Compound  Space group  Method  Bulk elastic modulus [GPa]
monoclinic Cu2Sn(CH)6·2H2O  #14  ML-r2SCAN meta-GGA  14.3
Mo5SnAs2  I4/mcm  ML-r2SCAN meta-GGA  199
tetragonal Al3Ti4Ta2NbO20  #82  ML-r2SCAN meta-GGA  224
monoclinic CsRb3AsP3H8O16  #4  ML-r2SCAN meta-GGA  23.0